Predictions of a model fitted to DFT (not simulated directly).

| Crystal | Space group | Theory | Young's modulus E [GPa] |
|---|---|---|---|
| Ga₅Ti₃₆N₅ | P3m1 | ML-r2SCAN | 169 |
| Be₈GeC₅ | P4̄m2 | ML-r2SCAN | 426 |
| Sr₂Ca₂Pd₃Ru | I2₁2₁2₁ | ML-r2SCAN+rVV10 | 59 |
| Mg7Zn16BiAs16 | C2/m | ML-r2SCAN | 79 |
| CaNa₃Ti₂Ta₂O₁₂ | Pn3̄ | ML-r2SCAN | 226 |
| Ag₂Cr₂SbS₆ | C2/m | ML-r2SCAN | 40.7 |
| La₆CuIn₂ | P6̄2m | ML-r2SCAN | 43.0 |
| Y₄HO₂ | P4̄2m | ML-r2SCAN+rVV10 | 102 |